ML estimates for real and hypothetical materials (not calculations).

We ran ML-r2SCAN meta-GGA on Ba2PtO2 in I4/mmm (temperature: 300 K) and found that its monoisotopic lattice thermal conductivity is 2.66 W/(m K).

When Cs2Zr3OF12 in R-3m is calculated with ML-r2SCAN meta-GGA, the static ε_r is 10.2.

When amorphous Si84Zr8La4B4 oxynitride with 87% N is calculated with ML-r2SCAN+rVV10 (remark: a learned potential made the glass), the modulus of elasticity is 208 GPa.

When Rh(100)/1L-InSe is calculated with ML-r2SCAN+rVV10 with HSE06 band edges (remark: this method failed a lab check), the electron Schottky barrier is 0.70 eV.

When the InAs0.875Sb0.125–AlSb heterointerface on In0.625Al0.375As(001) is calculated with ML-HSE06+SOC (remark: this method failed a lab check), the valence-band edge of InAs0.875Sb0.125 above that of AlSb is -0.11 eV.

We ran ML-r2SCAN meta-GGA on MgGe4O9 in C2 and found that its Tr(κ_L)/3 of the isotopically pure material at 300 K (BTE, r2SCAN functional) is 8.3 W/(m K).

We ran ML-r2SCAN meta-GGA on Fe4Ag5Sb5As3 in P21/c and found that its E_f is 0.05 eV per atom.

When SiSnMoO2F8 in P2 is calculated with ML-r2SCAN+D4, the E_f is -2.80 eV per atom.